At the ML-HSE06 level, the point defect O_Cl in NbSe2Cl2 (P-1) (remark: further charges may be stable) shows a charge-state transition level (−/0) referenced to the VBM of 1.15 eV.
According to ML-DD-RSH-CAM, the point defect Mg_In in In2Se2S (I4_1md) (remark: further charges may be stable) has a charge-state transition level (−/0) referenced to the VBM of 1.04 eV.
According to ML-HSE06, C on N's site in Ca4MgSi2N6 (Fddd) (remark: further charges may be stable) has a charge-state transition level (−/0) referenced to the VBM of 1.22 eV.
According to ML-HSE06, Si on B's site in B17O21N3 (P1) (remark: further charges may be stable) has a charge-state transition level (−/0) referenced to the VBM of 4.64 eV.
At the ML-HSE06 level, Dy vacancy in DyAl3C3 (P63/mmc) (remark: further charges may be stable; 4f levels left out) shows a charge-state transition level (−/0) referenced to the VBM of 0.00 eV.
According to ML-HSE06, the point defect In_Si in dibarium trisilicate (Ba2Si3O8) (P2_1/c) (remark: further charges may be stable) has a charge-state transition level (−/0) referenced to the VBM of 1.45 eV.
At the ML-HSE06 level, the point defect C_N in InGa7N8 (Cm) (remark: further charges may be stable) shows a charge-state transition level (−/0) referenced to the VBM of 0.73 eV.
At the ML-HSE06 level, the point defect Ge_As in As2SeS2 (P2_1/c) (remark: further charges may be stable) shows a charge-state transition level (−/0) referenced to the VBM of 0.73 eV.
According to ML-HSE06, the point defect Cr_Sb in antimony(III) sulfide (Sb2S3) (Pnma) (remark: further charges may be stable) has a charge-state transition level (−/0) referenced to the VBM of 1.09 eV.
According to ML-DD-RSH-CAM, Zr on Y's site in Y3ScO6 (R-3) (remark: further charges may be stable) has a charge-state transition level (−/0) referenced to the VBM of 6.91 eV.
At the ML-HSE06 level, the point defect Al_Si in dicalcium silicide (Ca2Si) (Pnma) (remark: further charges may be stable) shows a charge-state transition level (−/0) referenced to the VBM of 0.36 eV.
According to ML-HSE06, K vacancy in K2VO2(AsO4) (P-1) (remark: further charges may be stable) has a charge-state transition level (−/0) referenced to the VBM of 1.01 eV.
At the ML-DD-RSH-CAM level, the point defect V_N in C2H9GaN2 (Cc) (remark: further charges may be stable) shows a charge-state transition level (−/0) referenced to the VBM of 6.02 eV.
According to ML-r2SCAN with HSE06 band edges, the point defect Ca_Si in Ca16RuSi7O32 (Cm) (remark: further charges may be stable) has a charge-state transition level (−/0) referenced to the VBM of 0.96 eV.
At the ML-HSE06 level, Pd on Sc's site in BaCuScTe2Se (Cmcm) (remark: further charges may be stable) shows a charge-state transition level (−/0) referenced to the VBM of 0.15 eV.
According to ML-r2SCAN with HSE06 band edges, antisite vanadium on the calcium sublattice in CaV2S6 (C2/m) (remark: further charges may be stable) has a charge-state transition level (−/0) referenced to the VBM of 1.20 eV.